Output of a DFT surrogate for possibly hypothetical materials:

ML-HSE06 gives LiAl2(OH)6Cl layered double hydroxide a sub-gap reflectivity R of 0.0465.
ML-r2SCAN + spin-orbit coupling gives Ba3SeS2 in Immm a coefficient α of the linear-in-k spin splitting in the conduction band of 0.0000 eV Å.
ML-r2SCAN shifted to the HSE06 gap gives K2In2B2P4O16(OH)2 in P-1 a maximum theoretical PV efficiency for a 0.5-micrometer-thick absorber (direct absorption only) of 0.0 %.
ML-r2SCAN+rVV10 with HSE06 band edges gives the orthorhombic PbCl2(001)/orthorhombic In4Te3(100) interface a CBO (PbCl2 relative to In4Te3) of 0.87 eV.
ML-r²SCAN predicts that RhAu2Cu6 in C2/m has an ωp,max of 5.52 eV.
ML-r2SCAN+U predicts that Ba8Mn3Sn3Se2O24 in P21/m has a F_vib including zero-point energy at 600 K of -80 meV/atom.
ML-r²SCAN gives MnPt6Al5 in C2/m a ρ0 × λ of 16.4 ×10⁻¹⁶ Ω m².
ML-r2SCAN+rVV10 and r2SCAN gives Zn3Te2S in P3m1 a strongest IR peak position of 233 cm^-1.